Task: estimate the ML-r2SCAN+rVV10 result for melt-quenched amorphous Ti–Ga–Sb (35 at.% Ti, 25 at.% Ga and 40 at.% Sb) (remark: a learned potential made the glass).
Answer: density 6.0 g/cm³

Task: estimate the ML-r2SCAN+rVV10 result for melt-quenched amorphous Ba–Sb–S (39 at.% Ba, 37 at.% Sb and 24 at.% S) (remark: a learned potential made the glass).
Answer: density 5.2 g/cm³

Q: What does ML-r2SCAN+rVV10 give for amorphous Si51In30Lu19 oxide (remark: a learned potential made the glass)?
A: The density is 5.0 g/cm³.

Q: What does ML-r2SCAN+rVV10 give for amorphous Zr89B11 oxynitride with 7% N (remark: a learned potential made the glass)?
A: The density is 5.3 g/cm³.

Task: estimate the ML-r2SCAN+rVV10 result for melt-quenched amorphous GeScSiOx (Ge:Sc:Si = 69:18:13) (remark: a learned potential made the glass).
Answer: density 3.7 g/cm³

Task: estimate the ML-r2SCAN+rVV10 result for melt-quenched amorphous aluminum lead oxide (Pb/(Al+Pb) = 0.2) (remark: a learned potential made the glass).
Answer: density 4.5 g/cm³

Q: What does ML-r2SCAN+rVV10 give for melt-quenched amorphous As–S (31 at.% As and 69 at.% S) (remark: a learned potential made the glass)?
A: The density is 2.8 g/cm³.

Task: estimate the ML-r2SCAN+rVV10 result for melt-quenched amorphous In–Sb–Se (15 at.% In, 39 at.% Sb and 46 at.% Se) (remark: a learned potential made the glass).
Answer: density 5.6 g/cm³

Task: estimate the ML-r2SCAN+rVV10 result for amorphous Al51Ti26Si23 oxide (remark: a learned potential made the glass).
Answer: density 3.1 g/cm³

Task: estimate the ML-r2SCAN+rVV10 result for melt-quenched amorphous TiGaAlOx (Ti:Ga:Al = 74:17:9) (remark: a learned potential made the glass).
Answer: density 4.0 g/cm³

Task: estimate the ML-r2SCAN+rVV10 result for amorphous Zn59In25Cr16 oxide (remark: a learned potential made the glass).
Answer: density 5.9 g/cm³

Task: estimate the ML-r2SCAN+rVV10 result for melt-quenched amorphous Nb–Ge–Sb–Se (23 at.% Nb, 18 at.% Ge, 6 at.% Sb and 53 at.% Se) (remark: a learned potential made the glass).
Answer: density 5.1 g/cm³

Q: What does ML-r2SCAN+rVV10 give for melt-quenched amorphous InSnZnWOx (In:Sn:Zn:W = 66:14:11:9) (remark: a learned potential made the glass)?
A: The density is 6.8 g/cm³.

Task: estimate the ML-r2SCAN+rVV10 result for amorphous Hf93Al7 oxide (remark: a learned potential made the glass).
Answer: density 9.2 g/cm³

Q: What does ML-r2SCAN+rVV10 give for amorphous Sb64Ga13La11Ge12 oxide (remark: a learned potential made the glass)?
A: The density is 5.7 g/cm³.

Task: estimate the ML-r2SCAN+rVV10 result for melt-quenched amorphous Si-Ti-O-N (cation ratio Si:Ti = 97:3, N/(N+O) = 0.18) (remark: a learned potential made the glass).
Answer: density 2.4 g/cm³

Task: estimate the ML-r2SCAN+rVV10 result for melt-quenched amorphous Al-Si-O-N (cation ratio Al:Si = 51:49, N/(N+O) = 0.47) (remark: a learned potential made the glass).
Answer: density 3.0 g/cm³

Task: estimate the ML-r2SCAN+rVV10 result for amorphous Zr76Ti16Al8 oxide (remark: a learned potential made the glass).
Answer: density 5.1 g/cm³

Task: estimate the ML-r2SCAN+rVV10 result for melt-quenched amorphous Ba-B-O-N (cation ratio Ba:B = 81:19, N/(N+O) = 0.77) (remark: a learned potential made the glass).
Answer: density 5.0 g/cm³

Q: What does ML-r2SCAN+rVV10 give for melt-quenched amorphous Sn–Ge–Te (18 at.% Sn, 21 at.% Ge and 61 at.% Te) (remark: a learned potential made the glass)?
A: The density is 5.7 g/cm³.

Task: estimate the ML-r2SCAN+rVV10 result for melt-quenched amorphous tin zirconium germanium oxide (Sn0.72Zr0.16Ge0.12O2) (remark: a learned potential made the glass).
Answer: density 6.1 g/cm³

Task: estimate the ML-r2SCAN+rVV10 result for melt-quenched amorphous GaZnInAlOx (Ga:Zn:In:Al = 38:36:22:4) (remark: a learned potential made the glass).
Answer: density 5.6 g/cm³

Q: What does ML-r2SCAN+rVV10 give for amorphous B40Si34La26 oxide (remark: a learned potential made the glass)?
A: The density is 3.6 g/cm³.

Q: What does ML-r2SCAN+rVV10 give for melt-quenched amorphous Ag–Sb–B–Se (16 at.% Ag, 35 at.% Sb, 14 at.% B and 35 at.% Se) (remark: a learned potential made the glass)?
A: The density is 5.8 g/cm³.